{"formula": "amorphous B2O3", "xc": "ML-r2SCAN+rVV10", "remark": "a learned potential made the glass", "ΔE_form [eV atom⁻¹]": -2.56}